compound & theory & remark & formation energy [eV/atom] \\
\hline
amorphous hafnium zirconium aluminum silicon oxynitride (Zr/(Hf+Zr+Al+Si) = 0.28, Al/(Hf+Zr+Al+Si) = 0.18, Si/(Hf+Zr+Al+Si) = 0.11, N/(N+O) = 0.11) & ML-r2SCAN+rVV10 & a learned potential made the glass & -3.30 \\
amorphous zirconium indium tantalum barium oxynitride (In/(Zr+In+Ta+Ba) = 0.21, Ta/(Zr+In+Ta+Ba) = 0.18, Ba/(Zr+In+Ta+Ba) = 0.16, N/(N+O) = 0.39) & ML-r2SCAN+rVV10 & a learned potential made the glass & -2.43 \\
a-Ge$_{0.03}$Si$_{0.39}$Se$_{0.45}$S$_{0.13}$ & ML-r2SCAN+rVV10 & a learned potential made the glass & -0.34 \\
a-Zn$_{0.42}$Ge$_{0.3}$Ga$_{0.28}$O$_{1.44}$ & ML-r2SCAN+rVV10 & a learned potential made the glass & -1.76 \\
amorphous Zr80Y17Ta3 oxide & ML-r2SCAN+rVV10 & a learned potential made the glass & -3.69 \\
amorphous Al46La29Si25 oxide & ML-r2SCAN+rVV10 & a learned potential made the glass & -3.35 \\
amorphous In44Sn30Ga26 oxide & ML-r2SCAN+rVV10 & a learned potential made the glass & -1.82 \\
a-Si$_{0.45}$Hf$_{0.29}$Lu$_{0.26}$O$_{1.87}$ & ML-r2SCAN+rVV10 & a learned potential made the glass & -3.37 \\
amorphous Al56Mg19Hf18Y7 oxide & ML-r2SCAN+rVV10 & a learned potential made the glass & -3.33 \\
a-Ge$_{0.42}$Sb$_{0.26}$Te$_{0.16}$Se$_{0.16}$ & ML-r2SCAN+rVV10 & a learned potential made the glass & 0.04 \\
amorphous Si80Ni20 & ML-DFT-r2SCAN & a learned potential made the glass & 0.14 \\
amorphous Al51Ta49 oxynitride with 25% N & ML-r2SCAN+rVV10 & a learned potential made the glass & -2.61 \\
a-Sn$_{0.8}$Mg$_{0.14}$Ga$_{0.06}$O$_{1.83}$ & ML-r2SCAN+rVV10 & a learned potential made the glass & -1.88 \\
a-Ta$_{0.35}$Te$_{0.06}$Se$_{0.59}$ & ML-r2SCAN+rVV10 & a learned potential made the glass & -0.78 \\
amorphous Sc20Sn80 & ML-r2SCAN+rVV10 & a learned potential made the glass & -0.10 \\
amorphous Ni70Co16P14 oxide & ML-r2SCAN+rVV10 & a learned potential made the glass & -1.80 \\
a-Si$_{0.57}$Mg$_{0.36}$B$_{0.07}$O$_{1.6}$ & ML-r2SCAN+rVV10 & a learned potential made the glass & -2.95 \\
a-La$_{0.67}$Ti$_{0.27}$Nb$_{0.06}$O$_{1.7}$ & ML-r2SCAN+rVV10 & a learned potential made the glass & -3.63 \\
amorphous Ge29Sb15Se56 & ML-r2SCAN+rVV10 & a learned potential made the glass & -0.16 \\
a-Ge$_{0.05}$Si$_{0.07}$Te$_{0.48}$Se$_{0.4}$ & ML-r2SCAN+rVV10 & a learned potential made the glass & -0.03 \\
amorphous Sb6Te78S16 & ML-r2SCAN+rVV10 & a learned potential made the glass & 0.10 \\
a-Ge$_{0.32}$Sb$_{0.28}$Se$_{0.4}$ & ML-r2SCAN+rVV10 & a learned potential made the glass & -0.07 \\
Fe$_{0.63}$Si$_{0.11}$B$_{0.26}$ metallic glass & ML-DFT-r2SCAN & a learned potential made the glass & -0.05 \\
a-Hf$_{0.83}$Al$_{0.12}$La$_{0.05}$O$_{1.92}$ & ML-r2SCAN+rVV10 & a learned potential made the glass & -3.69 \\